| Compound | Space group | System | Theory | Remark | Result |
|---|---|---|---|---|---|
| amorphous Ge24P9S41Lu26 | - | - | ML-r2SCAN+rVV10 | a learned potential made the glass | density 6.17 g/cm3 |
| Sc$_{18}$Mn$_{4}$Zn$_{15}$Ge$_{5}$ | Immm | - | ML-r²SCAN | - | electrical resistivity at 300 K 132 micro-ohm cm |
| Mg$_{2}$SnGeP$_{4}$ | I-4 | Al$_\text{Sn}$ | ML-r2SCAN with HSE06 band edges | further charges may be stable | (0/−1) acceptor level above the valence band 0.13 eV |
| CoSi(100)/RbLuO$_{2}$(0001) interface | - | - | ML-r2SCAN+rVV10 | this method failed a lab check | work of separation (WoS) 0.43 J/m2 |
| CaCdVO$_{3}$Te | P-1 | (010) facet | ML-r²SCAN | - | surface formation energy 0.42 J/m2 |
| PbGeO$_{3}$/LaAlO$_{3}$ interface, (001) orientation, at the in-plane lattice constant of PrScO$_{3}$ | - | - | an ML model of a dielectric-dependent hybrid with spin–orbit coupling | this method failed a lab check | CBM of the second layer relative to the first layer 3.54 eV |
| GaP(110) on a Na$_{2}$Te(110) substrate | - | - | ML-r2SCAN+rVV10 with HSE06 band edges | - | VBM of the film relative to the substrate 0.75 eV |
| crystalline Tl on amorphous Al2O3 with 7 O/nm² between them | - | - | ML-r²SCAN | a learned potential made the glass; this method failed a lab check | metal gate effective work function 5.15 eV |
| Li4Ge5O12 | P-1 | interstitial H | ML-DD-RSH-CAM | further charges may be stable | (+1/0) donor level above the valence band 6.29 eV |
| VP4 on β-Ga2O3(-201) | - | - | ML-r²SCAN | - | interface energy E$_{int}$ 0.98 J/m2 |
| F-43m ZnS(110) on Pm-3m BaSnO3(110) | - | - | ML-r2SCAN+rVV10 | this method failed a lab check | work of separation (WoS) 1.10 J/m2 |
| Tc$_{3}$Mn$_{17}$Ge$_{4}$ | P-62m | (20-21) facet | ML-r²SCAN | - | surface formation energy 1.62 J/m2 |
| SrPdSn4 | Pmma | - | ML-r²SCAN | - | modulus of elasticity in shear 18.9 GPa |
| Nb$_{2}$O$_{5}$ | P4 | - | ML-r2SCAN+rVV10 | - | bulk modulus B$_{0}$ 102 GPa |
| amorphous Zn63Mg37 oxynitride with 85% N | - | - | ML-r2SCAN with HSE06's shift | a learned potential made the glass; this method failed a lab check | estimated optical band gap (Tauc) 2.02 eV |
| LiSrBS3 | Pnma | (001) surface | ML-r²SCAN | - | ionization energy 5.74 eV |